A fitted model's guesses for real and hypothetical materials (not first-principles results).

At the ML-r2SCAN level, a (105)-oriented surface of sodium lanthanum oxide (I4₁/amd) shows an estimated band gap at the surface of 3.13 eV.
At the ML-r2SCAN level, Lu₂(GeN₂)₃ (R32) shows a spacing of the two lowest CBs of 0.81 eV.
At the ML-r2SCAN level, K₆Pt₅Sb (Immm) shows an energy width ΔE of the hyperbolic window of 0.268 eV.
At the ML-r2SCAN level, Li₃Y₂CdAgP₄ (C2/m) shows an elastic constant C44 of 45.0 GPa.
According to ML-r²SCAN+U, Mg3Zr2Co4NiGe6O24 (P21/c) (at 300 K) has a coherences' conductivity κ_C as a percentage of total lattice thermal conductivity of 14.8.
According to ML-r2SCAN, TaVGaC (P-6m2) has a cohesive energy of 6.36 eV/atom.
At the ML-r²SCAN with HSE06's shift level, non-crystalline Sn₀.₅Ga₀.₃₃Zn₀.₁₇O₁.₆₆₅ (remark: a learned potential made the glass; this method failed a lab check) shows a n at 633 nm of 2.022.
According to ML-r²SCAN+rVV10, FrAuOCl₄ (C2) has an estimated minimum direct band gap with spin-orbit coupling of 2.02 eV.
At the ML-r2SCAN level, CuNiSnGeRh4 (P-4m2) shows a max. atomic moment of 1.04 μB.
At the ML-r²SCAN and r²SCAN+rVV10 level, Ga2Te3 (Cc) shows a frequency of the highest polar LO mode of 239 cm⁻¹.
According to ML-r²SCAN + SOC, ScAu(CO₃)₂ (C2/c) has a conduction-electron spin splitting of 0.0 meV.
At the ML-r²SCAN+rVV10 level, Bi₃AsS₆ (R3m) shows a vibrational Helmholtz free energy at 50 K of 27.6 meV atom⁻¹.
At the ML-r2SCAN level, CaVO (P6₃/mmc) shows an average speed of sound of 4.59 km/s.
At the ML-r2SCAN level, Mg₂Ni₃RuSi₄ (P4̄m2) shows an interband imaginary permittivity ε″ at 1.5 eV of 25.1.
At the ML-r2SCAN level, Na₃Y₂(PO₄)₃ (Cc) shows an elastic constant C33 of 123 GPa.
At the ML-r²SCAN+rVV10 level, GdSBr (P4/nmm) shows a highest phonon frequency ω_max of 340 cm⁻¹.
At the ML-r²SCAN+rVV10 level, Ca₄La₂Mg₃Fe₃O₃ (P4/mmm) shows an interband imaginary permittivity ε″ at 1 eV of 21.9.
At the ML-r2SCAN level, BaSr3AgO7 (C2/m) shows an interband imaginary permittivity ε″ at 2 eV of 2.60.
According to ML-r²SCAN+rVV10, non-crystalline La₃₀Te₃₇Zr₃₃ (remark: a learned potential made the glass) has a mean bond distance of 3.109 angstrom.
At the ML-r²SCAN+rVV10 level, Pm-3m YMg(100) on Fm-3m Al(100) shows a work function of the film minus that of the substrate of -1.36 eV.
According to ML-r²SCAN+rVV10 and r²SCAN, AgInGeS4 (I-4) has an effective e_33 along the optimum direction of 0.29 C/m².
At the ML-r2SCAN level, La₃Sc₆AlZn₂Ag₉ (C2/m) shows an elastic constant C66 of 28.7 GPa.
According to ML-r2SCAN, HfFePdSb (F4̄3m) has a reflectance at 633 nm of 46.5 %.
At the ML-r²SCAN+rVV10 shifted to the HSE06 gap level, GePb₇O₈ (P2/m) shows a 589 nm absorption coefficient due to k-conserving transitions of 0.0 per μm.
At the ML-r2SCAN level, Zr₄CSb₂As (P3̄m1) shows an interband imaginary permittivity ε″ at 1.5 eV of 21.7.
At the ML-r2SCAN level, Zn₁₆BRh₄₀C₃ (Immm) shows an absorptive part ε_2 of the interband dielectric function averaged from 800 to 2500 nm of 66.5.
According to ML-r²SCAN+U, HfSn2GeO8 (Pbam) has an elastic constant C33 of 467 GPa.
At the ML-r2SCAN level, ScPtGa₅ (P4/mmm) shows a universal anisotropy index A^U of 0.64.
At the ML-r2SCAN level, Ti₅GaHf₄ (P4/mmm) shows an Im(ε) at 633 nm of 18.5.
At the ML-r²SCAN + SOC level, Hf3TiPt4Sn4 (P-43m) shows a magnitude of the valence-band spin splitting of 7.48 meV.
At the ML-r2SCAN level, CeTi7O16 (Cm) shows a r2SCAN E_g w/o SOC of 2.23 eV.
At the ML-r2SCAN level, Mg₃Sc₅Ni₃Os (P4/mmm) shows a DOS at the Fermi level of 0.569 per eV per atom.